| Formula | Symmetry | Method | Ideal PCE at 0.5 μm absorber thickness (direct transitions only) [%] |
|---|---|---|---|
| monoclinic Hg9HNO8F14 | P2_1 | ML-r2SCAN+rVV10 shifted to the HSE06 gap | 1.7 |